Estimated by a model fitted to DFT

* Fm-3m Co2MnSi(111)/I-42m Ag2BaGeS4(100) interface: estimated r2SCAN+rVV10 (remark: this method failed a lab check: work of separation) work of separation 2.1 J/m²
* Pm-3m ScRh3(111)/Pnna BiTaO4(010) interface: estimated r2SCAN+rVV10 (remark: this method failed a lab check: work of separation) work of separation 1.8 J/m²
* I41/amd LuVO4(100)/P-3m1 MgI2(0001) interface: estimated r2SCAN+rVV10 work of separation 0.3 J/m²
* Cmc21 HfGeTe4(010)/Pnma La2TiO5(100) interface: estimated r2SCAN+rVV10 work of separation 0.5 J/m²
* Im-3m V(111)/P63/mmc Dy(0001) interface: estimated r2SCAN+rVV10 work of separation 3.3 J/m²
* F-43m NiMnSb(100)/P63/mmc AgAlO2(10-10) interface: estimated r2SCAN+rVV10 (remark: this method failed a lab check: work of separation) work of separation 1.6 J/m²
* Fm-3m Al(111)/I-42m Cu2HgSiTe4(110) interface: estimated r2SCAN+rVV10 (remark: this method failed a lab check: work of separation) work of separation 0.8 J/m²
* Fd-3m HfW2(100) on Fd-3m Bi2Ir2O7(100): estimated r2SCAN+rVV10 work of separation 5.9 J/m²
* P42/nmc HfO2(101) on P-31m InSiTe3(0001): estimated r2SCAN+rVV10 work of separation 0.3 J/m²
* P42/mnm RuO2(100)/C2/m Pt3Si(10-1) interface: estimated r2SCAN+rVV10 work of separation 2.1 J/m²
* Pm-3m Sc3InN(100)/P3121 IrGe4(10-11) interface: estimated r2SCAN+rVV10 work of separation 2.7 J/m²
* R-3m Y2C(0001) on Cmcm CaTi2O4(010): estimated r2SCAN+rVV10 work of separation 2.5 J/m²